Estimates for ideal, clean interfaces

## Fm-3m Pb(111) on Fm-3m NdSe(100)
ML-estimated r2SCAN+rVV10 results
work of separation: 0.91 J/m²

## BaAg₂(011) (Imma)/cobalt monosilicide (110) (P2₁3)
ML-estimated r2SCAN+rVV10 results
work of separation: 1.87 J/m²

## AuSn(101̄1) (P6₃/mmc)/beryllium oxide (101̄0) (P6₃mc)
ML-estimated r2SCAN+rVV10 results
remark: this method failed a lab check: work of separation
work of separation: 0.55 J/m²

## Ga₂AsP(112) (P4̄m2) [zincblende (110)]/strontium pyroniobate (010) (Cmc2₁)
ML-estimated r2SCAN+rVV10 results
work of separation: 0.85 J/m²

## SrNb₄O₆(001) (P4/mmm)/silver oxide (100) (Pn3̄m)
ML-estimated r2SCAN+rVV10 results
remark: this method failed a lab check: work of separation
work of separation: 2.05 J/m²

## Fm-3m ZrB12(111) on P6/mmm SrPd5(11-21)
ML-estimated r2SCAN+rVV10 results
work of separation: 3.7 J/m²

## Fm-3m Pt(111) on R-3m B6P(0001)
ML-estimated r2SCAN+rVV10 results
remark: this method failed a lab check: work of separation
work of separation: 4.49 J/m²

## silicon(111) (Fd3̄m)/beryllium telluride (100) (F4̄3m)
ML-estimated r2SCAN+rVV10 results
work of separation: 1.29 J/m²